formula & space group & case & theory & remark & result \\
\hline
La$_8$O & Fm$\bar{3}$m & - & ML-r2SCAN & - & shear modulus 17 GPa \\
Nd3S4 & I-43d & - & ML-r2SCAN & - & plasma frequency 2.5 eV \\
CaTm5HgS8 & P42/mmc & (110) surface & ML-r2SCAN & - & surface energy 0.6 J/m2 \\
Sr2Mg5In5 & Pmmm & (212) surface & ML-RPBE & - & adsorption energy of O by RPBE -1.7 eV \\
Ba2RhZn2 & C2/m & - & ML-r2SCAN & - & formation energy -0.3 eV/atom \\
non-crystalline Al$_{0.4}$Si$_{0.37}$Hf$_{0.23}$O$_{0.72}$N$_{0.72}$ & - & - & ML-r2SCAN with HSE06's shift & a learned potential made the glass; this method failed a lab check & estimated Tauc gap 4.1 eV \\
Rb$_3$Sr$_2$I$_2$Br$_5$ & I4/mmm & - & ML-r2SCAN+rVV10 & - & mean electron effective mass 0.4 m_e \\
Ti$_7$B$_5$S$_4$(0001) surface & P$\bar{6}$ & - & ML-RPBE & - & adsorption energy of CO by RPBE -1.8 eV \\
olivine-type calcium thiosilicate & - & - & ML-r2SCAN+rVV10 & - & shear modulus 21 GPa \\
P63/mcm Y5Ge3(0001) on P21/c Ba2Bi2O5(10-1) & - & - & ML-r2SCAN+rVV10 with HSE06 band edges & this method failed a lab check & electron barrier 0.1 eV \\
SiO$_2$/HfO$_2$ (amorphous, oxide dipole layer with Sb/La = 50/50, Sb + La dose: 3.6×10¹⁴ atoms/cm²) & - & - & ML-r2SCAN & a learned potential made the glass; this method failed a lab check; the HfO2 is largely crystalline & threshold shift -0.47 V \\
Mg$_2$MnFe$_3$(10$\bar{1}$0) surface & P6$_3$/mmc & - & ML-r2SCAN & - & surface energy 1.5 J/m2 \\
MgTi$_{23}$O$_{40}$ & Cm & - & ML-r2SCAN+U & - & shear modulus 69 GPa \\
HfZrO$_4$(001) (P$\bar{1}$) [baddeleyite (001)]/SrZrO$_3$(100) (Pm$\bar{3}$m) & - & - & ML-r2SCAN+rVV10 & this method failed a lab check & work of separation 2.4 J/m² \\
Ba$_3$Zr$_2$Ga$_4$Sn$_8$ & C2/m & - & ML-r2SCAN & - & plasma frequency 2.9 eV \\
Co2TeH21C18N19 & P-1 & - & ML-HSE06 with spin-orbit coupling & - & estimated band gap 3.4 eV \\
Zr$_2$B$_2$Cl & Fd$\bar{3}$m & - & ML-r2SCAN+D4 & - & shear modulus 70 GPa \\
RuTe$_2$(111) (Pa$\bar{3}$) contacted by Mg(10$\bar{1}$0) (P6$_3$/mmc) & - & - & ML-r2SCAN+rVV10 with HSE06 band edges & this method failed a lab check & electron barrier -0.4 eV \\
Cr$_2$AlC(0001) (P6$_3$/mmc)/Sr$_2$TiO$_4$(001) (I4/mmm) & - & - & ML-r2SCAN+rVV10 & this method failed a lab check & work of separation 1.3 J/m² \\
GeS(100) (Pnma) contacted by NiSi(111) (Pnma) & - & - & ML-r2SCAN+rVV10 with HSE06 band edges & this method failed a lab check & electron barrier 0.8 eV \\
CsAc$_2$F$_7$ & Cmmm & - & ML-rev-vdW-DF2 & - & formation energy -3.8 eV/atom \\
Y2ScZrO5N & R3m & - & ML-r2SCAN & - & static dielectric constant 20 \\
Sr$_7$Cu$_{10}$Ge$_2$P$_5$ & C2/c & - & ML-r2SCAN & - & plasma frequency 2.1 eV \\
non-crystalline Ge$_{21}$As$_{18}$Sb$_{22}$Se$_9$S$_{30}$ & - & - & an ML model of a learned potential & - & density 4.3 g/cm³ \\